# A fitted model's guesses for real and hypothetical materials (not first-principles results)

Calculations on glassy Ge20.4Ti9.9Nb2.6O67.1 with ML-r2SCAN with HSE06's shift (remark: a learned potential made the glass; this method failed a lab check) yield a predicted optical band gap Eg from the Tauc plot of 4.65 eV.
With ML-r2SCAN, we obtain for Cl7 Li13 N10 P6 (space group C2/m, No. 12) (absolute temperature 300 K) a lattice thermal conductivity without isotope scattering of 3.03 W/(m K).
Calculations on Pm-3m MgAg (110) on an Imma Zn2SnO4 (001) [spinel (100)] substrate with ML-r2SCAN+rVV10 (remark: this method failed a lab check) yield a work per unit area to separate the interface into two free surfaces of 1.98 J m-2.
Calculations on Cs1 Li3 Pb3 S8 U1 (space group P-4, No. 81) with ML-r2SCAN+rVV10 yield a predicted band gap Eg of 1.09 eV.
With ML-r2SCAN+rVV10, we obtain for I41/amd WB(001) on Pm-3m HoMg(110) (remark: this method failed a lab check) a work per unit area to separate the interface into two free surfaces of 3.49 J m-2.
Calculations on Ba6 Br2 Cl1 P3 (space group P-3m1, No. 164) with ML-r2SCAN+rVV10 yield a me* of 0.50 m0.
Calculations on F1 Mo1 O27 S4 Te7 (space group P1, No. 1) with ML-r2SCAN+rVV10 yield a K0 of 32.2 GPa.
With ML-r2SCAN+U, we obtain for Na2SrUF8 (space group I-4m2) (at 300 K) a lattice thermal conductivity without isotope scattering of 1.82 W/(m K).
Calculations on I4/mmm Sr4As2O (101) on a Pnma SrZrO3 (010) substrate with ML-r2SCAN+rVV10 (remark: this method failed a lab check) yield a work per unit area to separate the interface into two free surfaces of 1.64 J m-2.
Calculations on Fm-3m MnS (100) on a R-3m RbSmO2 (0001) substrate with ML-r2SCAN+rVV10 (remark: this method failed a lab check) yield a work per unit area to separate the interface into two free surfaces of 0.20 J m-2.
With ML-r2SCAN with hybrid band edges, we obtain for an amorphous CaO/1L WSe2 gate stack (remark: a learned potential made the glass; this method failed a lab check) a conduction band offset of the insulator with respect to the semiconductor of 2.37 eV.
With ML-r2SCAN+rVV10, we obtain for Cs3Rb3Sr4Nb2O12 (space group C2/m) an enthalpy of formation of -2.57 eV atom⁻¹.